# A fitted model's guesses for real and hypothetical materials (not first-principles results)

TiNi4Hg3Pt3 (Pmma)
functional: ML-r²SCAN
CIE L*: 82